Machine-learning estimates (not simulated directly)

ML-DFT-PBEsol gives BaTi2Se5 in R3m a bulk modulus of 42 GPa.
ML-DFT-r2SCAN gives Ag8Cu4Sr in I4/mmm, no. 139 a bulk modulus of 95 GPa.
ML-DFT-r2SCAN gives Ca2FeCoNi4 in Pmmm a bulk modulus of 96 GPa.
ML-r²SCAN+rVV10 predicts that Mg5Te2Se2BrCl in P3m1 has a bulk modulus of 29 GPa.
ML-DFT-r2SCAN gives InIrO in P4/nmm a bulk modulus of 174 GPa.
ML-DFT-r2SCAN gives AsCa2LiLu2S4 in C2/m, no. 12 a bulk modulus of 61 GPa.
ML-DFT-r2SCAN predicts that C3CrO4 in Pm-3m has a bulk modulus of 69 GPa.
ML-r²SCAN+rVV10 predicts that Li2NbS4V in Pmma, no. 51 has a bulk modulus of 79 GPa.